Surrogate-model predictions

film of Au(100) [Fm-3m] on HoRh(110) [Pm-3m]; ML-predicted r2SCAN+rVV10; interfacial work of separation 2.98 J/m2